Task: estimate the ML-r2SCAN+rVV10 result for 1L MoS$_2$ in contact with RhTe$_2$.
Answer: work of separation without relaxation 0.31 J m⁻²

Task: estimate the ML-r2SCAN result for a dilute Mn dopant in bcc rhenium.
Answer: solution energy referenced to the solute's elemental chemical potential -0.02 eV

Task: estimate the ML-r2SCAN result for Ag3Sn on CdS(0001).
Answer: interface energy 0.43 J m⁻²

Task: estimate the ML-HSE06 + SOC result for the In$_{0.75}$Ga$_{0.25}$As$_{0.4375}$P$_{0.5625}$/In$_{0.4375}$Al$_{0.1875}$Ga$_{0.375}$As interface, (001) orientation, at the in-plane lattice constant of GaP (remark: this method failed a lab check).
Answer: VBO (In$_{0.75}$Ga$_{0.25}$As$_{0.4375}$P$_{0.5625}$ − In$_{0.4375}$Al$_{0.1875}$Ga$_{0.375}$As) -0.13 eV

Q: What does ML-r2SCAN give for HfRh3 on AlP(001)?
A: The interface energy is 0.25 J m⁻².

Q: What does ML-r2SCAN+rVV10 give for Ga$_{50}$As$_{26}$Te$_{24}$ glass (remark: a learned potential made the glass)?
A: The ρ is 5.35 g cm⁻³.

Task: estimate the ML-HSE06 result for GaSiAsSe2 in Cc.
Answer: formation energy from the elements -0.45 eV per atom

Task: estimate the ML-r2SCAN+rVV10 result for tetragonal BiCdBaF in P4/nmm.
Answer: predicted band gap E$_g$ 0.45 eV

Q: What does ML-r2SCAN give for MgO$_{0.469}$N$_{0.354}$ glass (remark: a learned potential made the glass)?
A: The zero-frequency dielectric constant is 11.5.

Task: estimate the ML-HSE06 result for rhombohedral CoZnNa$_2$F$_6$ in R3.
Answer: predicted band gap E$_g$ 5.01 eV

Task: estimate the ML-r2SCAN result for TiNi2Ga on GaN(10-10).
Answer: interface energy 1.01 J m⁻²

Q: What does ML-r2SCAN+rVV10 give for Fm-3m PbSe(110) on P42/mnm MgSb2O6(100) (remark: this method failed a lab check)?
A: The work of separation W$_{sep}$ is 0.79 J m⁻².

Q: What does ML-r2SCAN give for cubic CrCu$_3$S$_4$ in P$\bar{4}$3m?
A: The plasma frequency ω$_p$ is 1.27 eV.

Task: estimate the ML model of a learned potential result for Ge$_{18}$Se$_{82}$ glass.
Answer: ρ 3.97 g cm⁻³

Q: What does ML-HSE06 give for the (10$\bar{1}$) surface plane of monoclinic AuPtF$_6$ in C2/c (from the bulk band edges)?
A: The ionization energy is 9.22 eV.

Q: What does ML-r2SCAN give for trigonal Ga$_9$Zn$_{10}$Sc$_3$O$_{17}$ in P$\bar{3}$1m?
A: The formation energy from the elements is -1.78 eV per atom.

Q: What does ML-r2SCAN+rVV10 with HSE06 band edges give for tetragonal Ca$_4$As$_2$O(001)/C54 RuAl$_2$(001), lattice match 2?
A: The VBO (Ca$_4$As$_2$O − RuAl$_2$) is -1.42 eV.

Q: What does ML-r2SCAN+U, with HSE06's ε∞ give for monoclinic Ta$_2$Fe$_4$O$_9$ in Cc?
A: The static relative permittivity is 18.7.

Q: What does ML-DD-RSH-CAM with spin-orbit coupling give for monoclinic SnHgLi$_2$Se$_4$ in Pc?
A: The predicted band gap E$_g$ is 2.57 eV.

Q: What does ML-r2SCAN+rVV10 give for rutile-structured RuO$_2$(100) covered by CuZn(110) (remark: this method failed a lab check)?
A: The work of separation W$_{sep}$ is 2.00 J m⁻².

Task: estimate the ML-r2SCAN+rVV10 with HSE06 band edges result for a face-centered cubic Al(111) contact on rhombohedral ZnPdF$_6$(0001) (remark: this method failed a lab check).
Answer: n-type barrier height 0.58 eV

Task: estimate the ML-r2SCAN+rVV10 result for cubic RuAl(110)/Cu3Au-type NbIr$_3$(100) (remark: this method failed a lab check).
Answer: work of separation W$_{sep}$ 5.56 J m⁻²

Task: estimate the ML-r2SCAN+rVV10 result for Ge$_{43}$Te$_{10}$S$_{47}$ glass (remark: a learned potential made the glass).
Answer: formation energy per atom (E$_{form}$) -0.16 eV per atom

Q: What does ML-r2SCAN+rVV10 with HSE06 band edges give for a rutile-type IrO$_2$(100) contact on rhombohedral MoS$_2$(0001) (remark: this method failed a lab check)?
A: The n-type barrier height is 1.10 eV.

Task: estimate the ML-r2SCAN result for HfIrCuSn in F-43m.
Answer: formation energy from the elements -0.47 eV per atom

Task: estimate the ML-r2SCAN result for CaFe2O4-type Dy$_2$BaO$_4$.
Answer: high-frequency relative permittivity 4.04

Q: What does ML-r2SCAN give for a neutral Au vacancy in Y2CuAu in Fm-3m (Au-rich)?
A: The energy of formation is 2.40 eV.

Task: estimate the ML-r2SCAN+rVV10 result for Si$_{0.72}$Ca$_{0.28}$O$_{0.79}$N$_{0.62}$ glass (remark: a learned potential made the glass).
Answer: Young's modulus 117 GPa

Task: estimate the ML-r2SCAN result for triclinic SnGa$_{14}$InO$_{24}$ in P1 (temp. 300 K).
Answer: monoisotopic lattice thermal conductivity 5.6 W/(m K)

Task: estimate the ML-HSE06 result for $\mathrm{Gd_{Ni}}$ in trigonal nickel dioxide in P$\bar{3}$m1 (remark: further charges may be stable; 4f levels left out).
Answer: transition level ε(0/1-) measured from the VBM 1.54 eV

Q: What does ML-r2SCAN+rVV10 with HSE06 band edges give for tetragonal Tb$_2$O$_2$Te(101)/cubic GaAs(110) (remark: 4f levels left out)?
A: The VBO (Tb$_2$O$_2$Te − GaAs) is 0.72 eV.

Task: estimate the ML-r2SCAN result for the (100) surface plane of triclinic C$_4$H$_{14}$CaN$_2$O$_7$ in P$\bar{1}$.
Answer: γ$_{surf}$ 0.20 J m⁻²